# Output of a DFT surrogate for real and hypothetical materials

[ML-r²SCAN+U] MoAc2LiO6 (P2_1/c, No. 14): effective mass (holes) = 6.8 m_0
[ML-r2SCAN] PdNiCs4SbP3 (P2_1/m, No. 11): effective mass (holes) = 2.10 m_0
[ML-r²SCAN, without spin-orbit coupling, averaged at 300 K, over all directions] VLaON2 (P1, No. 1): average hole effective mass = 1.60 m_0
[ML-r²SCAN+rVV10] C11H19NO (P21): effective mass (holes) = 10.7 m_0
[ML-r²SCAN+U] Ni2VCs2Cl4F7 (P-1, No. 2): effective mass (holes) = 3.8 m_0
[ML-HSE06 with spin-orbit coupling where it matters, averaged at 300 K, over all directions] InLa5S8 (Cm, No. 8): HSE06 mean hole effective mass mh* = 0.85 m_0
[ML-r2SCAN] HfK2Se2S (C2/m, No. 12): effective mass (holes) = 0.94 m_0
[ML-r2SCAN] ZrMg2PbO6 (R3, No. 146): effective mass (holes) = 4.1 m_0